Mg6IrGa2 in Cmcm / ML-DFT-r2SCAN / bulk modulus B_0 61 GPa